Estimated by a model fitted to DFT

Calculations on a cubic Mo(100)/tetragonal V5Si3(110) stack with estimated r²SCAN+rVV10 yield a work of separation (WoS) of 5.01 J/m2.
Calculations on a hexagonal Tm(0001)/tetragonal TiAlN2(110) [rock salt (100)] stack with estimated r²SCAN+rVV10 yield a work of separation (WoS) of 2.53 J/m2.